Predictions of a model fitted to DFT for possibly hypothetical materials (not calculations):

Q: What does ML-r2SCAN+rVV10 give for monolayer TiS3 on In(001)?
A: The Wad (unrelaxed) is 0.47 J m-2.

Task: estimate the ML-r2SCAN+rVV10 result for the ML SnO/HfTe2 interface.
Answer: Wad (unrelaxed) 0.20 J m-2

Q: What does ML-r2SCAN+rVV10 give for the ML Sb2Te3/ZrN(100) interface?
A: The Wad (unrelaxed) is 1.27 J m-2.

Task: estimate the ML-r2SCAN+rVV10 result for the ML Bi2Se3/Ir(100) interface.
Answer: Wad (unrelaxed) 3.34 J m-2

Task: estimate the ML-r2SCAN+rVV10 result for monolayer ZrSe3 on Ga(010).
Answer: Wad (unrelaxed) 1.26 J m-2

Task: estimate the ML-r2SCAN+rVV10 result for monolayer HfS2 on NiSi2(110).
Answer: Wad (unrelaxed) 0.36 J m-2

Q: What does ML-r2SCAN+rVV10 give for monolayer HfS2 on Ni(111)?
A: The Wad (unrelaxed) is 1.34 J m-2.

Task: estimate the ML-r2SCAN+rVV10 result for the ML MoSe2/Cu(100) interface.
Answer: Wad (unrelaxed) 0.99 J m-2

Task: estimate the ML-r2SCAN+rVV10 result for the ML GaTe/Fe(110) interface.
Answer: Wad (unrelaxed) 1.20 J m-2

Task: estimate the ML-r2SCAN+rVV10 result for monolayer PdSe2 on PdTe2.
Answer: Wad (unrelaxed) 0.30 J m-2

Q: What does ML-r2SCAN+rVV10 give for the ML BiOI/CoSi2(111) interface?
A: The Wad (unrelaxed) is 0.28 J m-2.

Q: What does ML-r2SCAN+rVV10 give for the ML GeSe/Cu(111) interface?
A: The Wad (unrelaxed) is 1.21 J m-2.